# Machine-learning estimates for materials that may not exist

Compound & Space group & Case & Functional & Ionization potential [eV] \\
\hline
ThSn₂O₆ & C2/c & (311̄)-oriented surface, from the bulk band edges & ML-r²SCAN & 7.4 \\
VNiAg₂P₄O₁₆ & P4̄ & (001)-oriented surface, from the bulk band edges & ML-HSE06 & 8.6 \\
Ca₅ZnO₆ & C2/m & (111̄)-oriented surface, from the bulk band edges & ML-r²SCAN & 4.5 \\
Sr₂GaSbS₅ & Pnma & (120)-oriented surface, from the bulk band edges & ML-r²SCAN+rVV10 & 5.2 \\
SrSbO₂Cl & Cmcm & (010)-oriented surface, from the bulk band edges & ML-HSE06 & 6.5 \\
Ca₂FeTeO₆ & P2₁/c & (010)-oriented surface, from the bulk band edges & ML-HSE06 & 5.6 \\
FePaSi₂O₈ & I4̄m2 & (001)-oriented surface, from the bulk band edges & ML-HSE06 & 8.9 \\
Mg₄HfN₄ & C2/c & (101)-oriented surface, from the bulk band edges & ML-HSE06 & 4.5 \\